Estimates, from a fitted model

# ML-estimated enthalpy of formation ΔH_f [eV/atom]; ML-estimated total thermal conductivity [W/(m K)]
HfAl$_{1.23}$Zn$_{1.77}$ = -0.43 41.5
Mg$_{2}$C (dimagnesium carbide) = -0.06 20.3
LuCrNiGe$_{2}$O$_{8}$ = -2.32 2.64
NaBrO₂Ca₂ = -2.76 3.42
GeZn$_{2}$ = -0.04 21.4
NaLuPd$_{6}$O$_{8}$ = -1.25 5.3
BiS3 = -0.26 1.45
Lu$_{5}$Br$_{8}$ = -1.75 1.21
Dy$_{2}$Ag$_{10}$O$_{7}$Cl$_{2}$ = -1.14 0.80
Ge2Ir = -0.29 18.0
GaRu0.3Fe0.7 = -0.25 8.7
ScMn [Pm-3m, no. 221] = -0.16 25.8
Zn$_{2}$C = 0.15 13.6
Ca$_{2}$AsHO$_{5}$ = -2.45 2.92
Ba4CoSiH6O10 = -2.23 1.35
CaHCl$_{2}$O$_{2}$ = -1.61 1.58